These calculated values have been blurred a little, so none is exact.

Here the valence-band offset (InP minus MgS$_{0.1875}$Se$_{0.8125}$) for the InP/MgS$_{1-x}$Se$_{x}$ (x = 0.8125) heterojunction on InP(110) is given by approximate HSE06 + spin-orbit coupling as 1.36 eV.
Applied to the GaP/Al$_{0.25}$Ga$_{0.75}$As$_{0.125}$P$_{0.875}$ heterojunction on GaP(001), approximate HSE06 + spin-orbit coupling gives the valence-band offset (GaP minus Al$_{0.25}$Ga$_{0.75}$As$_{0.125}$P$_{0.875}$) as about -0.02 eV.
Q: What is the approximate HSE06 + spin-orbit coupling valence-band offset (ZnS$_{0.9375}$Te$_{0.0625}$ minus ZnS$_{0.5625}$Se$_{0.4375}$) for the ZnS$_{1-x}$Te$_{x}$ (x = 0.0625)/ZnS$_{1-x}$Se$_{x}$ (x = 0.4375) heterojunction on Hg$_{0.1875}$Zn$_{0.8125}$S(001)? A: 0.0 eV.
In approximate HSE06 + spin-orbit coupling, the valence-band offset (Si$_{0.6875}$Ge$_{0.3125}$ minus Si$_{0.375}$Ge$_{0.5}$Sn$_{0.125}$) associated with Si0.6875Ge0.3125/Si0.375Ge0.5Sn0.125 on Si0.25Ge0.75(001) is -0.49 eV.
The approximate HSE06 + spin-orbit coupling number for the valence-band offset (In$_{0.5}$Ga$_{0.5}$As minus AlAs$_{0.5}$Sb$_{0.5}$) of In0.5Ga0.5As/AlAs0.5Sb0.5 on InP(110) is about 0.07 eV.
The approximate dielectric-dependent hybrid + spin-orbit coupling prediction for the valence-band offset (β-Al$_{1.5}$In$_{0.5}$O$_{3}$ minus β-Ga$_{2}$O$_{3}$) of β-Al1.5In0.5O3/β-Ga2O3 on β-Ga2O3(010) (remark: this method failed a lab check: barrier for holes) is -0.3 eV.
